Calculated results with some random noise added

{"formula": "baddeleyite-type HfO2", "case": "tantalum on the hafnium site neighboring indium on the hafnium site (Ta(Hf)–In(Hf))", "xc": "approximate HSE06 hybrid DFT", "association energy (positive = bound) for In(Hf) (q = -1) + Ta(Hf) (q = 0) -> (In(Hf)–Ta(Hf)) (q = -1) [eV]": -0.29}
{"formula": "β-SiC", "case": "phosphorus on the silicon site neighboring aluminum on the silicon site (P(Si)–Al(Si))", "xc": "approximate HSE06 hybrid DFT", "association energy (positive = bound) for EF at midgap [eV]": 0.68}
{"formula": "monoclinic HfZrO4", "sg": "Pc, #7", "case": "hydrogen interstitial defect neighboring an oxygen vacancy (H(i)–V(O)), ordered mixed crystal", "xc": "approximate HSE06 hybrid DFT", "association energy (positive = bound) for V(O) (q = 0) + H(i) (q = -1) -> (V(O)–H(i)) (q = -1) [eV]": 0.75}
{"formula": "wurtzite GaN", "sg": "P63mc", "case": "Si on Ga's site next to interstitial N", "xc": "approximate HSE06 hybrid DFT", "association energy (positive = bound) for Si(Ga) (q = +1) + N(i) (q = +1) -> (Si(Ga)–N(i)) (q = +2) [eV]": -0.75}